Values estimated by a neural network for possibly hypothetical materials:

With ML-DFT-r2SCAN, we obtain for tetragonal BiInNi2Zr2 (I-42d) a r²SCAN energy gap without spin-orbit interaction of 0.5 eV.
Calculations on triclinic V4MnMgO12 (P1) with ML-r2SCAN shifted to the HSE06 gap yield a direct absorption edge (α = 1 μm⁻¹) of 2.5 eV.
With ML-r2SCAN+rVV10, we obtain for tetragonal HgAg2SiS2Se2 (I-42m) a ∂Eg/∂p of 42 meV/GPa.
Calculations on amorphous Hf73Nb27 oxynitride with 41% N with ML-r2SCAN with HSE06's shift (remark: a learned potential made the glass; this method failed a lab check) yield a refractive index n at λ = 633 nm of 2.49.